Machine-learning estimates for materials that may not exist

Na$_2$PRbS$_4$ (P-42$_1$c) | ML-HSE06 | estimated band-gap energy 3.6 eV
Ac$_2$Cl$_3$P (I-42d) | ML-HSE06 | estimated band-gap energy 2.7 eV
Ti7VMo6Au8N8 (Fm-3m) | ML-HSE06 | estimated band-gap energy 0.0 eV
Be$_3$MgSe$_4$ (P-4m2) | ML-HSE06 | estimated band-gap energy 3.5 eV
C$_6$H$_5$NO$_2$S$_3$ (P2$_1$/c) | ML-HSE06 | estimated band-gap energy 3.0 eV
Cs$_3$Np$_2$Pb$_4$Rb$_3$Se$_{12}$ (P-4m2) | ML-HSE06 | estimated band-gap energy 0.7 eV
PdPt$_4$S$_5$ (P4$_2$/mmc) | ML-HSE06 | estimated band-gap energy 1.4 eV
AgCl$_4$Ga (I-4) | ML-HSE06 | estimated band-gap energy 4.6 eV
Ge$_3$NaSbTe$_5$ (R3m) | ML-DD-r²SCANH with spin-orbit coupling | estimated band-gap energy 0.7 eV
FNbO$_3$Sn (P2$_1$/c) | ML-HSE06 | estimated band-gap energy 3.1 eV
Cl$_6$KMnRh (P312) | ML-HSE06 | estimated band-gap energy 3.2 eV
AgNbO$_6$Te (P312) | ML-HSE06 | estimated band-gap energy 2.0 eV
Fe$_4$Ti$_5$Zn (P4/mmm) | ML-HSE06 | estimated band-gap energy 0.0 eV
GaLi$_2$S$_4$Y (P2/m) | ML-HSE06 | estimated band-gap energy 1.6 eV
K3YSi2O7 (P63/mcm) | ML-HSE06 | estimated band-gap energy 5.3 eV
Ba5O8 (C2/m) | ML-HSE06 | estimated band-gap energy 3.8 eV